Values estimated by a neural network for known or invented materials (not calculations):

We ran ML-r2SCAN+rVV10 on Ni₃Sn₄(001) [C2/m]/PbSe(100) [Fm-3m] (remark: this method failed a lab check) and found that its work per unit area to separate the interface into two free surfaces is 0.8 J/m2.

We ran ML-r2SCAN+rVV10 on SrCaSn(101) [Pnma]/Ba₂PdF₆(111) [Cmce], fit 2 (remark: this method failed a lab check) and found that its work per unit area to separate the interface into two free surfaces is 1.9 J/m2.